Machine-learning estimates, not calculations

orthorhombic HfSi2(001)/tetragonal SnO2(110) interface; surrogate r2SCAN+rVV10 (remark: this method failed a lab check: work of separation); work per unit area to separate the interface into two free surfaces: 1.87 J m⁻²
tetragonal Mo2B(001)/L12 NbRh3(110) interface; surrogate r2SCAN+rVV10; work per unit area to separate the interface into two free surfaces: 5.25 J m⁻²
cubic YPd3(111)/P-AuBr(001) interface; surrogate r2SCAN+rVV10 (remark: this method failed a lab check: work of separation); work per unit area to separate the interface into two free surfaces: 0.88 J m⁻²
MAX-phase Zr2InN(0001)/orthorhombic FeP2(010) interface; surrogate r2SCAN+rVV10 (remark: this method failed a lab check: work of separation); work per unit area to separate the interface into two free surfaces: 3.87 J m⁻²
cubic CdSe(110)/cubic Li2Se(110) interface; surrogate r2SCAN+rVV10; work per unit area to separate the interface into two free surfaces: 0.98 J m⁻²
orthorhombic Cr3C2(001)/fcc Pt(100) interface; surrogate r2SCAN+rVV10; work per unit area to separate the interface into two free surfaces: 5.64 J m⁻²
rhombohedral Ba3Nb2O8(0001)/rhombohedral Al4C3(0001) interface; surrogate r2SCAN+rVV10; work per unit area to separate the interface into two free surfaces: 0.43 J m⁻²
Y(0001) on Ta-ended TaN(0001) (tungsten carbide structure); surrogate r2SCAN+rVV10 (remark: this method has passed no lab check, and failed one on pairs that react); reversible work per unit area to separate the interface into two free surfaces: 3.53 J m⁻²
tetragonal Ti5Si4(100)/rhombohedral Sr2NI(0001) interface; surrogate r2SCAN+rVV10 (remark: this method failed a lab check: work of separation); work per unit area to separate the interface into two free surfaces: 0.76 J m⁻²
cubic TiC(100)/monoclinic Ir4Si5(001) interface; surrogate r2SCAN+rVV10; work per unit area to separate the interface into two free surfaces: 2.99 J m⁻²
P-6m2 LiPd(10-10) on F-43m CuBr(100); surrogate r2SCAN+rVV10 (remark: this method failed a lab check: work of separation); work per unit area to separate the interface into two free surfaces: 1.55 J m⁻²
bcc Cs(100)/monoclinic TiO(20-1) interface; surrogate r2SCAN+rVV10; work per unit area to separate the interface into two free surfaces: 0.63 J m⁻²